## Zr3PCu2 (space group Cmmm)
ML-DFT-r2SCAN results
plasma frequency ωp: 2.98 eV

## amorphous Si53Sr27Al20 oxide
an ML model of a learned potential results
mass density (ρ): 3.02 g/cm^3